These calculated values have been blurred a little, so none is exact.

The approximate HSE value of the binding energy E_b for neutral defects (isolated defects minus complex) for the Mg(Sc)-V(Sc) associate in cubic Sc₂O₃ (Ia3̄, #206) is 1.3 eV.
According to approximate HSE, the binding energy E_b for E_F at the CBM (isolated defects minus complex) for the C(N)-P(N) associate in GaN equals 0.28 eV.
With approximate dielectric-dependent hybrid + SOC, the conduction band offset of the second layer with respect to the first layer for β-Al0.5Ga1.5O3/β-Al0.5In0.25Ga1.25O3 on β-Al0.5In0.25Ga1.25O3(−201) is about 0.0 eV.
Estimated migration barrier within the (0 0 1) plane for diffusion of Ta-site Ni via Ta vacancies in TaN (P6̄m2, #187, WC-type) (approximate r²SCAN): 2.7 eV.
Estimated (4+/2+) level relative to the valence band maximum for N on O's site next to interstitial Ga in β-Ga2O3 (C2/m) (remark: N_O–Ga_i(+4) may not be converged) (approximate HSE): about 0.94 eV.
We report the approximate r2SCAN+rVV10 with HSE06 band edges conduction band offset of the film with respect to the substrate for Cmcm SnSe(010) on F-43m TiPtGe(100) as -1.2 eV.
Note on the C(N)-Y(Al) associate in AlN: binding energy E_b for neutral defects (isolated defects minus complex) with approximate HSE is about 0.94 eV.
